Estimates for ideal, clean interfaces

Within surrogate r2SCAN+rVV10, cubic LaNi2(100) on tetragonal ZrSiS(001) is found to have a work of separation of 1.8 J/m².
Within surrogate r2SCAN+rVV10, Fd-3m LaPt2(100) on Fm-3m Al(100) is found to have a work of separation of 3.2 J/m².
L12 ScRh3(111) on trigonal SrZn2As2(0001) was studied in surrogate r2SCAN+rVV10 (remark: this method failed a lab check: work of separation), where its work of separation equals 2.3 J/m².
Within surrogate r2SCAN+rVV10, cubic AlAs(110) on perovskite GdScO3(001) is found to have a work of separation of 2 J/m².
Within surrogate r2SCAN+rVV10, B2 HoRh(110) on orthorhombic SrNbO3(010) is found to have a work of separation of 2.9 J/m².
Within surrogate r2SCAN+rVV10, P4/nmm Ba2OTe(001) on P4/nmm LaOBr(001) is found to have a work of separation of 0.2 J/m².
Within surrogate r2SCAN+rVV10, hexagonal Ru7B3(0001) on hexagonal Tc(0001) is found to have a work of separation of 5.4 J/m².
hexagonal Sc5Si3(10-10) on tetragonal CuAl2(101) was studied in surrogate r2SCAN+rVV10, where its work of separation equals 2.8 J/m².
Within surrogate r2SCAN+rVV10, A15 Cr3Si(100) on trigonal Tm2O2S(0001) (remark: this method failed a lab check: work of separation) is found to have a work of separation of 2.2 J/m².
Within surrogate r2SCAN+rVV10, tetragonal FeNi(100) on hexagonal LiPd(10-11) is found to have a work of separation of 2.9 J/m².
hexagonal MoC(11-20) on hexagonal WC(10-10) was studied in surrogate r2SCAN+rVV10, where its work of separation equals 4.9 J/m².
Pb(111) on an YSi(111) (CrB structure) substrate was studied in surrogate r2SCAN+rVV10 (remark: this method has passed no lab check, and failed one on pairs that react), where its work of separation equals 1.2 J/m².
Within surrogate r2SCAN+rVV10, NaCl-type LiH(100) on β-TeO3(11-20) is found to have a work of separation of 3.1 J/m².
Within surrogate r2SCAN+rVV10, orthorhombic CaBr2(110) on trigonal Ho2O2Se(0001) is found to have a work of separation of 0.3 J/m².
Fd-3m Bi2Ir2O7(111) on Pm-3m Sr3SnO(100) was studied in surrogate r2SCAN+rVV10, where its work of separation equals 2.9 J/m².
Within surrogate r2SCAN+rVV10, rhombohedral RbLaO2(10-14) on orthorhombic HfGeTe4(010) is found to have a work of separation of 0.4 J/m².
Within surrogate r2SCAN+rVV10, hexagonal V2AlC(0001) on trigonal MgBe2N2(0001) (remark: this method failed a lab check: work of separation) is found to have a work of separation of 3.9 J/m².
orthorhombic Pd3Te2(010) on stannite Ag2ZnSnS4(001) was studied in surrogate r2SCAN+rVV10 (remark: this method failed a lab check: work of separation), where its work of separation equals 0.9 J/m².
Cmcm YGe3(010) on Cmcm YSi(111) was studied in surrogate r2SCAN+rVV10, where its work of separation equals 2.3 J/m².
cubic FeRh(110) on orthorhombic Sc2S3(001) was studied in surrogate r2SCAN+rVV10 (remark: this method failed a lab check: work of separation), where its work of separation equals 1.6 J/m².
Within surrogate r2SCAN+rVV10, TiSi2(001) (Cmcm) on cubic LaPd3(110) is found to have a work of separation of 3.3 J/m².
Within surrogate r2SCAN+rVV10, Pnma GaO2H(100) on Pnma PbCl2(100) is found to have a work of separation of 0.4 J/m².
Within surrogate r2SCAN+rVV10, R-3m BaGeF6(01-12) on F-43m AlAs(110) is found to have a work of separation of 0.5 J/m².
Within surrogate r2SCAN+rVV10, orthorhombic BaPd(010) on monoclinic Pb2O3(10-1) (remark: this method failed a lab check: work of separation) is found to have a work of separation of 1.8 J/m².